Machine-learning estimates, not calculations

Mn(i) migration in monoclinic ordered Hf0.5Zr0.5O2 (space group Pc) (ordered ferroelectric, charge state +3) was studied in surrogate DFT-r2SCAN, where its migration barrier equals 2.22 eV.